compound	theory	remark	work of separation [J/m²]
Fm-3m SrF2(110) on I41/amd CaCrO4(101)	ML-r2SCAN+rVV10	this method failed a lab check	0.84
ZnO(0001)A (P6_3mc) deposited on MgCl2(0001) (P-3m1)	ML-r2SCAN+rVV10	this method failed a lab check	0.58
ScS(100) (Fm-3m) deposited on Ni2Si(100) (Pnma)	ML-r2SCAN+rVV10	this method failed a lab check	2.30
P63mc CdSe(10-10) on P21/m TaS3(10-1)	ML-r2SCAN+rVV10	this method failed a lab check	0.25
Pm-3m ZrRu(100) on Fm-3m Au(110)	ML-r2SCAN+rVV10	this method failed a lab check	3.88
AlInN2(110) (Pmc2_1) [wurtzite (10-10)] deposited on ZrSiSe(001) (P4/nmm)	ML-r2SCAN+rVV10	this method failed a lab check	0.60
LaAlO3(01-12) (R-3c) deposited on WO3(001) (P4/nmm)	ML-r2SCAN+rVV10	this method failed a lab check	1.35
Fm-3m NaCl(100) on Pna21 MgGeN2(010)	ML-r2SCAN+rVV10	this method failed a lab check	0.69
BaNb7O9(001) (P4/mmm) deposited on Ge(100) (Fd-3m)	ML-r2SCAN+rVV10	this method failed a lab check	1.17
K3Bi(10-10) (P6_3/mmc) deposited on Si3N4(0001) (P6_3/m)	ML-r2SCAN+rVV10	this method failed a lab check	1.46
Pm-3m YPt3(110) on P63mc ZnS(0001)B [4H polytype], fit 2	ML-r2SCAN+rVV10	this method failed a lab check	2.08
Cu2SnTe3(010) (Imm2) deposited on Pt3Ge2(101) (Pnma)	ML-r2SCAN+rVV10	this method failed a lab check	1.25
OsSi(110) (P2_13) deposited on La2Hf2O7(110) (Fd-3m)	ML-r2SCAN+rVV10	this method failed a lab check	1.18
Fm-3m Au(110) on Pnma Ca2Sn(001)	ML-r2SCAN+rVV10	this method failed a lab check	2.36
Fd-3m HfMo2(111) on Fd-3m Y2Ti2O7(110)	ML-r2SCAN+rVV10	this method failed a lab check	2.08
ZrN(100) (Fm-3m) deposited on Cr5B3(101) (I4/mcm)	ML-r2SCAN+rVV10	this method failed a lab check	3.32
K(110) (Im-3m) deposited on YNiSb(110) (F-43m)	ML-r2SCAN+rVV10	this method failed a lab check	0.75
Cu3AsS4(010) (Pmn2_1) deposited on MoSe2(0001) (P6_3/mmc)	ML-r2SCAN+rVV10	this method failed a lab check	0.30
GeAsSe(001) (Pnna) deposited on ScBO3(10-14) (R-3c)	ML-r2SCAN+rVV10	this method failed a lab check	0.34
SrO(100) (Fm-3m) deposited on ZnAl2S4(110) (Fd-3m)	ML-r2SCAN+rVV10	this method failed a lab check	0.54
P-1 Nb2Se9(010) on P-3m1 La2O2Se(0001)	ML-r2SCAN+rVV10	this method failed a lab check	0.49
Fm-3m Ca(110) on Pnma NiGe(001), fit 3	ML-r2SCAN+rVV10	this method failed a lab check	2.44
YSi(111) (Cmcm) deposited on La2O2S(01-11) (P-3m1)	ML-r2SCAN+rVV10	this method failed a lab check	1.03
AlP(110) (F-43m) deposited on LuIr2(110) (Fd-3m)	ML-r2SCAN+rVV10	this method failed a lab check	2.98